Machine-learning estimates, not calculations

{"formula": "ScAl3(100)/SmSI(0001) junction", "xc": "ML-estimated r2SCAN+rVV10", "remark": "this method failed a lab check: work of separation", "interfacial work of separation [J m-2]": 0.41}
{"formula": "BaAg5(10-10)/CuAu3(100) junction", "xc": "ML-estimated r2SCAN+rVV10", "interfacial work of separation [J m-2]": 2.14}
{"formula": "Mo(110)/RuSb2(010) junction", "xc": "ML-estimated r2SCAN+rVV10", "remark": "this method failed a lab check: work of separation", "interfacial work of separation [J m-2]": 2.96}
{"formula": "SnS(100)/Bi4O7(100) junction", "xc": "ML-estimated r2SCAN+rVV10", "interfacial work of separation [J m-2]": 0.61}
{"formula": "Sr2NBr(10-14)/As2Se3(010) junction", "xc": "ML-estimated r2SCAN+rVV10", "interfacial work of separation [J m-2]": 0.54}
{"formula": "hexagonal CdSe(10-10)/SrMg2N2(0001) junction", "xc": "ML-estimated r2SCAN+rVV10", "interfacial work of separation [J m-2]": 0.69}
{"formula": "ThGe(100)/Ba2Nb5O9(001) junction", "xc": "ML-estimated r2SCAN+rVV10", "interfacial work of separation [J m-2]": 2.02}
{"formula": "Sc(0001) on YAlO3(010) (orthorhombic perovskite structure)", "xc": "ML-estimated r2SCAN+rVV10", "remark": "this method failed a lab check: a work of adhesion's change between two substrates", "interfacial work of separation [J m-2]": 3.56}